Approximate values from a learned model for materials that may not exist (not simulated directly):

ML-r2SCAN+rVV10 run on K2NaScBi2 (space group Ibam) finished: hole effective mass mh* = 1.1 m_e